Q: What does ML-r²SCAN with HSE06 band edges give for O vacancy in BaCa3O4 (Cmmm) (remark: further charges may be stable)?
A: The transition level above valence band (+1/0) is 3.85 eV.

Q: What does ML-r²SCAN+rVV10 with HSE06 band edges give for La on Ag's site in BaAgScSe3 (P21/m) (remark: further charges may be stable)?
A: The transition level above valence band (+1/0) is 1.36 eV.

Q: What does ML-r²SCAN with HSE06 band edges give for a substitutional iron impurity at the niobium site in GaNbO4 (gallium niobate) (No. 12) (remark: further charges may be stable)?
A: The transition level above valence band (+1/0) is 1.33 eV.

Q: What does ML-DD-RSH-CAM give for a substitutional chlorine impurity at the oxygen site in TiMgBa3O6 (No. 167) (remark: further charges may be stable)?
A: The transition level above valence band (+1/0) is 4.39 eV.

Task: estimate the ML-HSE06 result for a substitutional aluminum impurity at the zinc site in ZnGeN2 (zinc germanium nitride) (No. 33) (remark: further charges may be stable).
Answer: transition level above valence band (+1/0) 3.27 eV

Task: estimate the ML-r²SCAN with HSE06 band edges result for a substitutional cobalt impurity at the hafnium site in SnHfSi2O7 (No. 5) (remark: further charges may be stable).
Answer: transition level above valence band (+1/0) 0.46 eV

Task: estimate the ML-r²SCAN with HSE06 band edges result for interstitial B in Ca4DyO(BO3)3 (Cm) (remark: further charges may be stable; 4f levels left out).
Answer: transition level above valence band (+1/0) 4.56 eV

Q: What does ML-DD-RSH-CAM give for the cesium self-interstitial in CsSeH·3H2O (No. 14) (remark: further charges may be stable)?
A: The transition level above valence band (+1/0) is 6.33 eV.

Task: estimate the ML-HSE06 result for the aluminum vacancy in AlLaCaGeO6 (No. 146) (remark: further charges may be stable).
Answer: transition level above valence band (+1/0) 1.04 eV

Task: estimate the ML-HSE06 result for a substitutional calcium impurity at the sodium site in AuNa2Sb (No. 63) (remark: further charges may be stable).
Answer: transition level above valence band (+1/0) 0.68 eV

Task: estimate the ML-HSE06 result for Cd vacancy in CaCdSi2O6 (C2/c) (remark: further charges may be stable).
Answer: transition level above valence band (+1/0) 0.81 eV

Q: What does ML-r²SCAN with HSE06 band edges give for Ge on Ga's site in InGaO3 (P63/mmc) (remark: further charges may be stable)?
A: The transition level above valence band (+1/0) is 3.26 eV.

Q: What does ML-r²SCAN with HSE06 band edges give for the arsenic vacancy in IrRhHf2As2 (No. 6) (remark: further charges may be stable)?
A: The transition level above valence band (+1/0) is 0.44 eV.

Task: estimate the ML-DD-RSH-CAM result for the nitrogen vacancy in P4SN6 (No. 58) (remark: further charges may be stable).
Answer: transition level above valence band (+1/0) 2.40 eV

Task: estimate the ML-r²SCAN with HSE06 band edges result for a substitutional vanadium impurity at the manganese site in MnCa5P4 (No. 8) (remark: further charges may be stable).
Answer: transition level above valence band (+1/0) 1.00 eV

Task: estimate the ML-r²SCAN with HSE06 band edges result for the tin self-interstitial in SnSrSiS4 (No. 11) (remark: further charges may be stable).
Answer: transition level above valence band (+1/0) 1.80 eV